Output of a DFT surrogate for possibly hypothetical materials.

| Compound | Space group | Theory | Remark | Predicted energy band gap [eV] |
|---|---|---|---|---|
| AgAsHgO₆ | P-31c | ML-HSE06 hybrid DFT | - | 0.64 |
| C20H6F8N6O6 | P-1 | ML-HSE06 hybrid DFT | - | 3.08 |
| BiCrSbSe₆ | P4₂nm | ML-HSE06 hybrid DFT | - | 0.00 |
| strontium erbium fluoride SrErF₅ | P2₁/c | ML-HSE06 hybrid DFT | 4f levels left out | 9.65 |
| cesium magnesium hydride CsMg₅H₁₁ | Fddd | ML-HSE06 hybrid DFT | - | 4.04 |
| radium titanium nitride RaTiN₂ | R-3m | ML-HSE06 hybrid DFT | - | 0.81 |
| strontium cadmium antimonide SrCd₂Sb₂ | Pnma | ML-HSE06+D3 | - | 0.53 |
| Al(SH)S | Cc | ML-HSE06 hybrid DFT | - | 4.03 |
| lithium barium cobalt hydride LiBaCoH₆ | F-43m | ML-HSE06 hybrid DFT | - | 4.21 |
| lithium actinium gallium selenide Li₂AcGaSe₄ | I-42m | ML-DD-RSH-CAM with spin-orbit coupling | - | 2.92 |
| Ti(N3)Cl3 | P-1 | ML-GW (G0W0@HSE06) | - | 5.24 |
| As₂CdCoS₆ | P2₁ | ML-HSE06 hybrid DFT | - | 2.27 |